Predictions of a model fitted to DFT for real and hypothetical materials (not calculations).

ML-DFT-r2SCAN gives PdSnCo$_2$Se$_6$ (#146) a Drude plasma frequency of 1.58 eV.
ML-r2SCAN with HSE06 band edges gives ScAg4 on AlGaN2(000-1) (remark: this method failed a lab check) a Φ$_{Bn}$ of 1.76 eV.
ML-DFT-PBEsol gives SrCa$_2$B$_6$Pb$_9$ (#156) an estimated energy band gap of 0.00 eV.
ML-r2SCAN+rVV10 predicts that Y3Ru2Hg (P-3m1) has an estimated energy band gap of 0.00 eV.